Output of a DFT surrogate for materials that may not exist (not first-principles results)

Compound  Space group  System  Functional  Remark  Result
amorphous Te58Ge22W20  -  -  ML-r2SCAN+rVV10  a learned potential made the glass  Young's modulus 31.9 GPa
CsLaNb2O7  Pmc21  (100) surface, from the bulk band edges  ML-HSE06 hybrid DFT  -  ionization energy 4.84 eV
a-Ta0.55Si0.45O2.27  -  -  ML-HSE06 hybrid DFT  a learned potential made the glass  predicted gap with tail states 5.01 eV
C14H14O2S  #7  -  ML-r2SCAN+rVV10  -  mean electron mass 5.8 m_e
Sn2O(VO4)2  #2  -  ML-HSE06 hybrid DFT  -  electronic permittivity 3.71
(001)-oriented Li2YSiN3 surface  #12  -  ML-r2SCAN meta-GGA  -  ionization energy 3.51 eV
KCl(100) (Fm-3m) covered by Re(10-10) (P6_3/mmc)  -  -  ML-r2SCAN+rVV10  this method failed a lab check  work of separation 0.59 J/m²
BaBeLaSbO6  P-1  -  ML-r2SCAN meta-GGA  -  shear modulus 65 GPa
Cr solute in Au at 600 K  -  -  ML-r2SCAN meta-GGA  -  free energy of segregation to grain boundaries -0.10 eV
2L-Nb2AgS4  -  -  ML-r2SCAN+rVV10  this method failed a lab check  work of separation 0.406 J/m²
CoIn2Cl6  #81  -  ML-HSE06 hybrid DFT  -  predicted band gap 3.36 eV
TbPt9In2  #127  -  ML-r2SCAN meta-GGA  4f levels left out  predicted band gap 0.00 eV
U3Pt  P63/mmc  -  ML-r2SCAN meta-GGA  -  energy of formation -0.38 eV/atom
a-Si0.69Ca0.19Al0.12O1.75  -  -  ML-r2SCAN+rVV10  a learned potential made the glass  formation energy -3.09 eV/atom
Sc3CoC4 deposited on AlP(110)  -  -  ML-r2SCAN meta-GGA  -  interface energy 0.20 J/m²
Na(110) on SiO2(110) (rutile structure)  -  -  ML-r2SCAN+rVV10  this method failed a lab check  work of separation 1.15 J/m²